Estimated by a model fitted to DFT

Crystal & Symmetry & Case & Theory & Result \\
\hline
2H-MoS$_{2}$ & - & carbon–hydrogen complex (C$_{Mo}$–H$_{i}$) & ML-estimated hybrid DFT (HSE06) & binding energy (positive if they attract) (Fermi level at the conduction band's bottom) 1.96 eV \\
hexagonal La2O3 & P-3m1 & Ge on La's site next to Nb on La's site & surrogate hybrid DFT (HSE06) & binding energy (positive if they attract) (Ge_La(-1) + Nb_La(+2) → Ge_La–Nb_La(+1)) 0.72 eV \\
diamond cubic Si & - & manganese–manganese complex (Mn$_{i}$–Mn$_{i}$) & ML-hybrid DFT (HSE06) & binding energy (positive if they attract) (between neutral defects) 1.13 eV \\
ferroelectric orthorhombic HfO$_{2}$ & - & lutetium–titanium complex (Lu$_{Hf}$–Ti$_{Hf}$) & estimated hybrid DFT (HSE06) & binding energy (positive if they attract) (between neutral defects) 0.24 eV \\
wurtzite ZnO & P63mc & interstitial F next to interstitial O & estimated hybrid DFT (HSE06) & binding energy (positive if they attract) (Fermi level at the valence band's top) 1.05 eV \\
α-quartz GeO2 & P3121 & Zn on Ge's site next to a vacancy of Ge & ML-hybrid DFT (HSE06) & binding energy (positive if they attract) (Zn_Ge(-2) + v_Ge(0) → Zn_Ge–v_Ge(-2)) 1.24 eV \\
cubic GaAs & - & iron–phosphorus complex (Fe$_{Ga}$–P$_{Ga}$) & estimated hybrid DFT (HSE06) & binding energy (positive if they attract) (Fermi level at the valence band's top) 0.2 eV \\
InGaZnO4 & P2/m & Ta on Ga's site next to Ta on Ga's site, an ordered alloy & ML-estimated hybrid DFT (HSE06) & binding energy (positive if they attract) (Ta_Ga(+2) + Ta_Ga(+2) → Ta_Ga–Ta_Ga(+4)) -0.92 eV \\
corundum (Al$_{2}$O$_{3}$) & - & iron–hydrogen complex (Fe$_{i}$–H$_{i}$) & surrogate hybrid DFT (HSE06) & binding energy (positive if they attract) (Fermi level at mid-gap) 0.16 eV \\
4H-SiC & - & beryllium–nickel complex (Be$_{Si}$–Ni$_{i}$) & ML-estimated hybrid DFT (HSE06) & binding energy (positive if they attract) (Be_Si(0) + Ni_i(+1) → Be_Si–Ni_i(+1)) 2.14 eV \\
monoclinic ZrO2 & P21/c & Mo on Zr's site next to interstitial Co & ML-predicted hybrid DFT (HSE06) & binding energy (positive if they attract) (Mo_Zr(0) + Co_i(+1) → Mo_Zr–Co_i(+1)) 0.34 eV \\
HfZrO$_{4}$ & Pc & gallium–lithium complex (Ga$_{Hf}$–Li$_{i}$), an ordered alloy & estimated hybrid DFT (HSE06) & binding energy (positive if they attract) (between neutral defects) 5.15 eV \\
wurtzite GaN & P63mc & Sn on Ga's site next to interstitial Be & estimated hybrid DFT (HSE06) & binding energy (positive if they attract) (Fermi level at the conduction band's bottom) 0.06 eV \\
α-quartz SiO$_{2}$ & - & germanium–niobium complex (Ge$_{Si}$–Nb$_{Si}$) & ML-hybrid DFT (HSE06) & binding energy (positive if they attract) (Ge_Si(0) + Nb_Si(-1) → Ge_Si–Nb_Si(-1)) 0.52 eV \\
β-Ga$_{2}$O$_{3}$ & - & arsenic–carbon complex (As$_{O}$–C$_{i}$) & ML-hybrid DFT (HSE06) & binding energy (positive if they attract) (As_O(+4) + C_i(+2) → As_O–C_i(+6)) -1.64 eV \\
beta-Si$_{3}$N$_{4}$ & - & oxygen–zirconium complex (O$_{N}$–Zr$_{Si}$) & ML-estimated hybrid DFT (HSE06) & binding energy (positive if they attract) (O_N(-1) + Zr_Si(-2) → O_N–Zr_Si(-3)) 1.49 eV \\